a-P0.8La0.2O2.3 in contact with InAlAs2 / ML-r²SCAN with hybrid band edges (remark: a learned potential made the glass; this method failed a lab check) / CBM of the insulator relative to the semiconductor: 3.70 eV
GaMnF6 (P-1) / ML-r²SCAN / mh: 5.6 mₑ